Estimates, from a fitted model

Columns: ML-estimated bandgap [eV]; ML-estimated energy of formation [eV/atom]; ML-estimated relative permittivity
Ba1.764H2.529I0.94Br0.06 is 3.06 -1.11 10.0
ZrS1.28Se0.72 is 1.51 -1.68 33.1
MnRb4I6 is 3.98 -1.47 5.8
RbAg3O2 is 1.78 -0.52 8.0
CsAl5Se8 is 3.29 -1.22 8.9
LiBiSe2 is 0.21 -0.73 85
P1 FeSn4P4 is 0.55 -0.21 30.4
Mg(VS2)2 is 1.06 -1.23 11.6
CaPr2S4 is 2.57 -2.38 19.8
Ca0.75BiPb0.25BrO2 is 3.01 -1.87 21.9
Na0.96K0.04Sr3NbO6 is 4.00 -3.01 18.2
Fe1.8Nb0.2O3 is 2.08 -1.86 24.8
Mg3Bi0.2Sb1.8 is 0.58 -0.48 27.7
SmAu(IO4)2 is 2.53 -1.06 10.4
Ca0.8Mg0.2Te is 3.21 -1.69 12.1
SmInS3 is 1.65 -1.54 20.7